Estimates, from a fitted model

ML-estimated shear modulus [gigapascals]:
SrNbV | 21.3
potassium trivanadate | 27.3
Fm-3m K0.6Cs0.4F | 13.9
Zr0.9Y0.1O1.971 | 81
Cl2Li4NNa | 22.7
Sr3Hf3O | 25.9
I-4 ZnCdSn2As4 | 29.2
Co3Sn4 | 60
Sr(HO)2 | 19.6
EuMnSi | 38.5
V0.92Ti0.08 | 43.1
Ca0.96Sr0.04CO3 | 33.6
DyB66 | 167
MnNi2Ag0.7Pd0.3 | 56
SrPr2Al2O7 | 106
H2O5TiZn2 | 30.1
Li8Ce6Hf9Ge11C6 | 59
Mn3S | 57